Output of a DFT surrogate for possibly hypothetical materials (not first-principles results):

Zr on Pt's site in PtInSi4P3 (P1) was studied in ML-r2SCAN with HSE06 band edges (remark: further charges may be stable), where its (+/0) defect level above the top of the valence band equals 0.25 eV. C substituting for Te in ZrGeTe₄ (Cmc2₁, #36) was studied in ML-HSE06 (remark: further charges may be stable), where its (+/0) defect level above the top of the valence band equals 0.07 eV. Within ML-HSE06, Th vacancy in PdThTe2 (P3m1) (remark: further charges may be stable) is found to have a (+/0) defect level above the top of the valence band of 0.07 eV. Within ML-DD-RSH-CAM, O vacancy in Ti3Hg4PbO12 (C2/m) (remark: further charges may be stable) is found to have a (+/0) defect level above the top of the valence band of 2.47 eV. Within ML-r2SCAN with HSE06 band edges, vanadium substituting for Pu in Na₂Pu(SeO₃)₂F₂ (Cmce, #64) (remark: further charges may be stable) is found to have a (+/0) defect level above the top of the valence band of 1.44 eV. Fe substituting for Ga in Ga₃AlAs₄ (P-43m, #215) was studied in ML-HSE06 (remark: further charges may be stable), where its (+/0) defect level above the top of the valence band equals 0.01 eV. Within ML-HSE06, N on O's site in KErO2 (R-3m) (remark: further charges may be stable; 4f levels left out) is found to have a (+/0) defect level above the top of the valence band of 1.32 eV. Ni substituting for Bi in Bi₃SbTeSe₃S₄ (Cm, #8) was studied in ML-HSE06 (remark: further charges may be stable), where its (+/0) defect level above the top of the valence band equals 0.01 eV. N substituting for O in YbBi₂O₄I (P4/mmm, #123) was studied in ML-HSE06 (remark: further charges may be stable), where its (+/0) defect level above the top of the valence band equals 0.33 eV. Within ML-r2SCAN with HSE06 band edges, a native O interstitial in La₃O₄Br (Cmcm, #63) (remark: further charges may be stable) is found to have a (+/0) defect level above the top of the valence band of 0.68 eV. F substituting for O in GeSe₂O₅ (C2/c, #15) was studied in ML-DD-RSH-CAM (remark: further charges may be stable), where its (+/0) defect level above the top of the valence band equals 3.35 eV. Cu in an interstitial position in In₇ScO₁₂ (C2/c, #15) was studied in ML-HSE06 (remark: further charges may be stable), where its (+/0) defect level above the top of the valence band equals 2.99 eV. Within ML-HSE06, S vacancy in Sc5GaS9 (P-3m1) (remark: further charges may be stable) is found to have a (+/0) defect level above the top of the valence band of 1.80 eV. A S-on-Ga antisite defect in ZnGa₂SeS₃ (P1, #1) was studied in ML-r2SCAN+rVV10 with HSE06 band edges (remark: further charges may be stable), where its (+/0) defect level above the top of the valence band equals 0.99 eV. Interstitial Li in Ga2O3 (Pbcn) was studied in ML-r2SCAN with HSE06 band edges (remark: further charges may be stable), where its (+/0) defect level above the top of the valence band equals 4.31 eV. A vanadium vacancy in YLu₂V₃O₁₂ (I4₁/a, #88) was studied in ML-r2SCAN with HSE06 band edges (remark: further charges may be stable), where its (+/0) defect level above the top of the valence band equals 1.96 eV. Within ML-r2SCAN with HSE06 band edges, Al substituting for Mg in MgSeO₃ (Pnma, #62) (remark: further charges may be stable) is found to have a (+/0) defect level above the top of the valence band of 3.41 eV. Within ML-DD-RSH-CAM, an O vacancy in C₂H₂O₄ (Pbca, #61) (remark: further charges may be stable) is found to have a (+/0) defect level above the top of the valence band of 3.19 eV. Within ML-r2SCAN with HSE06 band edges, In on Zn's site in MgZn3S4 (I-42m) (remark: further charges may be stable) is found to have a (+/0) defect level above the top of the valence band of 3.30 eV. Within ML-HSE06, Sc substituting for Sn in BaBeSn₂N₄ (I-4, #82) (remark: further charges may be stable) is found to have a (+/0) defect level above the top of the valence band of 0.29 eV. Within ML-r2SCAN with HSE06 band edges, N on Sc's site in YSc4N5 (P4/nmm) (remark: further charges may be stable) is found to have a (+/0) defect level above the top of the valence band of 0.42 eV. Within ML-HSE06, O substituting for P in MgP₂ (P2₁/c, #14) (remark: further charges may be stable) is found to have a (+/0) defect level above the top of the valence band of 0.60 eV. Within ML-r2SCAN+rVV10 with HSE06 band edges, Sn substituting for In in MgIn₄P₄Se (R3m, #160) (remark: further charges may be stable) is found to have a (+/0) defect level above the top of the valence band of 1.56 eV. Zn substituting for Sn in SnO₂ (P4₂/mnm, #136) was studied in ML-r²SCAN (remark: further charges may be stable), where its (+/0) defect level above the top of the valence band equals 0.41 eV.